Formula; Functional; Remark; Electron barrier [eV]
interface between NbPt2 and c-BN (110); ML-r2SCAN with HSE06 band edges; this method failed a lab check; 3.14
interface between Ag3In and BeTe (001); ML-r2SCAN with HSE06 band edges; this method failed a lab check; 1.93